Surrogate-model predictions

Within ML-predicted hybrid DFT (HSE06), the Al vacancy complexed with a vanadium interstitial in zinc-blende AlAs (space group F-43m) is found to have a binding energy (positive if they attract) (v_Al(-2) + vanadium_i(+1) → v_Al–vanadium_i(-1)) of 2.56 eV. Within estimated hybrid DFT (HSE06), F on O's site next to interstitial Na in α-quartz SiO2 (space group P3221) is found to have a binding energy (positive if they attract) (between neutral defects) of 4.2 eV. Within ML-estimated hybrid DFT (HSE06), Sr on Hf's site next to interstitial K in monoclinic HfO2 (space group P21/c) is found to have a binding energy (positive if they attract) (Fermi level at the conduction band's bottom) of 0.4 eV. Within ML-estimated hybrid DFT (HSE06), a Ga dopant on a Ge site complexed with a Cl interstitial (Ga_Ge–Cl_i) in tetragonal GeO2 is found to have a binding energy (positive if they attract) (Ga_Ge(0) + Cl_i(+2) → Ga_Ge–Cl_i(+2)) of 1.06 eV. Within surrogate hybrid DFT (HSE06), a Br dopant on a N site complexed with a Ga dopant on a B site (BrN–GaB) in c-BN is found to have a binding energy (positive if they attract) (Fermi level at mid-gap) of -0.13 eV. A C dopant on a Cu site complexed with an I dopant on an O site (CCu–IO) in cuprite Cu2O was studied in estimated hybrid DFT (HSE06), where its binding energy (positive if they attract) (C_Cu(0) + I_O(0) → C_Cu–I_O(0)) equals 1.92 eV. A substitutional Ag dopant complexed with a substitutional N dopant (AgC–NC) in cubic diamond (C) was studied in estimated hybrid DFT (HSE06), where its binding energy (positive if they attract) (Ag_C(-2) + N_C(0) → Ag_C–N_C(-2)) equals 4.96 eV. A Mn dopant on a Ga site complexed with a Ti dopant on a Ga site (MnGa–TiGa) in wurtzite GaN was studied in ML-predicted hybrid DFT (HSE06), where its binding energy (positive if they attract) (Mn_Ga(0) + Ti_Ga(+1) → Mn_Ga–Ti_Ga(+1)) equals 0.2 eV.